Estimates from a network trained on simulations (not simulated directly):

| Formula | Symmetry | Theory | Intensity of the strongest IR band [km/mol] |
|---|---|---|---|
| barium zinc oxide BaZn3O4 | Cm | ML-r²SCAN | 872 |
| lithium cadmium gold sulfide LiCd2AuS4 | Cmmm | ML-r2SCAN+rVV10 and r2SCAN | 913 |
| BiCoF6 | R-3 | ML-r²SCAN | 1407 |
| RbClO4 (rubidium perchlorate) | F-43m | ML-r²SCAN | 1695 |
| Ac2Mg4S3Se3Te | P-1 | ML-r2SCAN+rVV10 and r2SCAN | 755 |
| aluminum oxide Al4O9 | C2/m | ML-r2SCAN+U and PBEsol+U | 1857 |
| Al2AsNbO9Sn | Cmce | ML-r²SCAN | 2669 |
| O7SbY3 | C222_1 | ML-r²SCAN | 1260 |
| In3Ir8S40Ti12V2 | P2_1 | ML-r2SCAN and PBEsol+U | 1619 |
| NaCo3Se3 | P63/m | ML-r2SCAN+rVV10 and r2SCAN | 309 |
| CaYOsSnO6 | P1 | ML-r2SCAN+U and HSE06 | 953 |
| Cl2Co4O19P4W2 | P-1 | ML-r2SCAN+U and HSE06 | 3959 |
| GeHfLi8S4Te4 | Ima2 | ML-r2SCAN+rVV10 and r2SCAN | 1126 |
| sodium tantalum oxide NaTaO2 | R3m | ML-r²SCAN | 660 |
| yttrium nickel aluminum sulfide Y3NiAlS7 | P6_3 | ML-r2SCAN and HSE06 | 1063 |
| As2Cs2Ge | Ibam | ML-r2SCAN+rVV10 and r2SCAN | 378 |